| crystal | space group | theory | highest magnetic moment on any atom [μ_B] |
|---|---|---|---|
| SrLaCoO4 | R3m | ML-r2SCAN+U | 2.33 |